Surrogate-model predictions (not first-principles results):

Compound; Space group; Theory; Remark; Estimated band gap [eV]
MnPdSO6; P-31c; ML-DFT-HSE06; -; 2.55
AlMo3N5; C2/m, no. 12; ML-DFT-HSE06; -; 0.00
In3SbTeS9; I4, no. 79; ML-HSE06+D3; -; 2.08
Ba3Cu4Ag6P7Se3; Pm, no. 6; ML-DFT-HSE06; -; 0.00
AgK2MgCl5; Immm, no. 71; ML-DFT-HSE06; -; 4.22
NaTaN2; I-42d; ML-DFT-HSE06; -; 3.68
Al2ZnCdGeSe7; C2, no. 5; ML-DD-r2SCANH with spin-orbit coupling; -; 2.65
NbNi12Si3; P4/mmm, no. 123; ML-DFT-HSE06; -; 0.00
ordered Hf0.0625Zr0.9375O2; P1, no. 1; ML-DFT-HSE06; -; 5.39
Zn2Al2O5; P21, no. 4; ML-DFT-HSE06; -; 4.43
Na2PO3; C2/m; ML-DFT-HSE06; -; 6.23
Mg3As4; P63/m, no. 176; ML-DFT-HSE06; -; 1.26
ThZnAsN; P4/nmm, no. 129; ML-DFT-HSE06; -; 1.03
ordered Cs0.5K0.5In3GeSb2; Pmn21, no. 31; ML-DFT-HSE06; -; 0.31
ordered In0.125Al0.875Sb; F-43m, no. 216; ML-DFT-HSE06; -; 1.55
BaEuZnIO7; P21212, no. 18; ML-DFT-HSE06; -; 2.73
CsSrErO3; P213, no. 198; ML-DD-r2SCANH with spin-orbit coupling; 4f levels left out; 5.89
Cu5Sc6VO13; Pmm2; ML-DFT-HSE06; -; 2.35
Tb4HfZr2In2Se15; I4/m, no. 87; ML-DFT-HSE06; 4f levels left out; 1.40
Rb2CoF6; Fm-3m, no. 225; ML-DFT-HSE06; -; 3.90
Ti4ZnSiSn4O17; C2, no. 5; ML-PBE0; -; 3.73
Ge4H11NO2; R-3m, no. 166; ML-DFT-HSE06; -; 4.76
Cu2FeNp3S8; R-3m, no. 166; ML-DFT-HSE06; -; 0.43
LaInO3; Pnma, no. 62; ML-GW (G₀W₀@r2SCAN); -; 4.75
TlSn2TeSe2; Imm2, no. 44; ML-DFT-HSE06; -; 0.00
O2H2; C2; ML-PBE0; -; 5.90
VAgAu2Se4O2; Amm2, no. 38; ML-DFT-HSE06; -; 0.18
CaUF6; P21, no. 4; ML-DFT-HSE06; -; 3.57
BaFe2Cu4SnSe8; P-1, no. 2; ML-G0W0 with spin-orbit coupling; -; 0.80
Rb3Na2ReO6; P1, no. 1; ML-DFT-HSE06; -; 3.70
Sb2O3F3; Amm2, no. 38; ML-DFT-HSE06; -; 0.79
Ag2Mn3Sn(PO4)6; P1, no. 1; ML-DFT-HSE06; -; 1.01